Values estimated by a neural network for possibly hypothetical materials.

[ML-r²SCAN] Mn3Hf–alumina interface (remark: a learned potential made the glass): unrelaxed work of adhesion = 3.0 J/m²
[ML-HSE06] K3Rb3BiC4O12 (Cc): predicted energy band gap = 1.2 eV
[ML-r²SCAN+rVV10] LiGeSi2As3 (C2/m): modulus of elasticity in shear = 17 GPa
[ML-r²SCAN+D3] amorphous Sb19Ge9Se66S6 (remark: a learned potential made the glass): formation energy per atom = -0.1 eV per atom
[ML-r²SCAN] Sr2Sc3AlGe4O16 (P-1): valence-band hole effective mass = 6 m_e
[ML-r²SCAN] Ca2LuNbO6 (Pcca): low-frequency dielectric constant = 32
[ML-r²SCAN+rVV10 with HSE06 band edges] orthorhombic chromium monoboride (021) contact on zinc-blende aluminum antimonide (110) (remark: this method failed a lab check): n-type Schottky barrier height = 0.8 eV
[ML-r²SCAN] non-crystalline 50.4Al2O3-17.6Y2O3-31.9SiO2 (mol%) (remark: a learned potential made the glass): predicted band gap (tail states included) = 4.4 eV
[ML-r²SCAN] Sc4Fe10NiN5 (Imm2): predicted energy band gap = 0.0 eV
[ML-HSE06 + spin-orbit coupling] In0.5625Ga0.4375As0.8125P0.1875/InxAl1−xP (x = 0.8125) heterostructure on In0.4375Ga0.5625As(001) (remark: this method failed a lab check): ΔEv (In0.5625Ga0.4375As0.8125P0.1875 relative to In0.8125Al0.1875P) = 0.5 eV
[ML-r²SCAN] La6WO12 (R-3), temp. 300 K: kL (no isotope scattering) = 4 W/(m K)
[ML-r²SCAN] AlLa on amorphous Al2O3 (remark: a learned potential made the glass; this method failed a lab check): effective work function of the metal on the dielectric = 3.4 eV
[ML-r²SCAN+rVV10] non-crystalline 75.8ZrO2-24.2Sc2O3 (mol%) (remark: a learned potential made the glass): formation energy per atom = -3.7 eV per atom
[ML-r²SCAN+rVV10] Ca4MgCdBr12 (P-1): ΔEf = -2.0 eV per atom
[ML-r²SCAN+rVV10] Re(0001) on TiAl-ended Ti3AlN(111) (antiperovskite structure) (remark: this method failed a lab check): interfacial work of separation = 5.4 J/m²
[ML-r²SCAN+rVV10 with HSE06 band edges] BaAgBiSe3 (Cmcm), Se_Ba center (remark: further charges may be stable): (0/-) charge transition level above the VBM = 0.7 eV
[ML-r²SCAN] crystalline Ni3Ir–alumina interface (remark: a learned potential made the glass; this method failed a lab check): effective work function of the metal on the dielectric = 5.0 eV
[ML-HSE06 + spin-orbit coupling] AlxGa1−xN (x = 0.1875)/In0.25Al0.5625Ga0.1875N heterostructure on In0.1875Ga0.8125N(0001) (remark: this method failed a lab check): ΔEc (In0.25Al0.5625Ga0.1875N relative to Al0.1875Ga0.8125N) = -0.2 eV
[ML-HSE06 + spin-orbit coupling] AlxGa1−xAs (x = 0.125)/InxGa1−xAs (x = 0.25) heterostructure on InAs0.5P0.5(001) (remark: this method failed a lab check): ΔEc (In0.25Ga0.75As relative to Al0.125Ga0.875As) = -0.2 eV
[ML-r²SCAN+rVV10 with HSE06 band edges] Au(001) on Na2O(111) (antifluorite structure): n-type Schottky barrier height = 2.6 eV
[ML-r²SCAN+rVV10] non-crystalline Hf0.89La0.11O1.463N0.321 (remark: a learned potential made the glass): Young's modulus E = 144 GPa
[ML-r²SCAN] ZrNi/SiGe(100) interface: interfacial energy σ = -0.2 J/m²
[ML-vdW-DF-cx] K2S (P-3m1): predicted energy band gap = 2.1 eV
[ML-r²SCAN] Sr2Mg2Pd3 (Cmcm): bulk modulus K = 55 GPa
[ML-r²SCAN and r²SCAN+rVV10] Bi3InTe6 (R3m): low-frequency dielectric constant = 73
[ML-r²SCAN] Ti3Cr2FeSn3 (P4/mmm): predicted energy band gap = 0.0 eV
[ML-r²SCAN+rVV10 with HSE06 band edges] CuAu(101)/aluminum phosphate (10−12) stack: n-type Schottky barrier height = 3.2 eV
[ML-r²SCAN+rVV10] K2TlI3(103) slab (Immm): surface formation energy = 0.2 J/m²
[an ML model of the study of adsorption in HSE06 (starting from r²SCAN's structures)] Cs2Hg3Se4(130) slab (Ibam): HSE06 adsorption energy of CO = -0.1 eV
[ML-r²SCAN+rVV10] Cs2TlSbI6 (Fm-3m), (111) surface: valence band maximum below the vacuum level = 5.1 eV
[ML-r²SCAN] La3Co2In3(21-30) slab (P-62m): surface formation energy = 0.9 J/m²
[an ML model of a dielectric-dependent hybrid + spin-orbit coupling] β-(AlxGa1−x)2O3 (x = 0.625)/β-AlxIn1−xGaO3 (x = 0.75) heterostructure on β-Ga2O3(−201) (remark: this method failed a lab check): ΔEv (β-Al1.25Ga0.75O3 relative to β-Al0.75In0.25GaO3) = -0.3 eV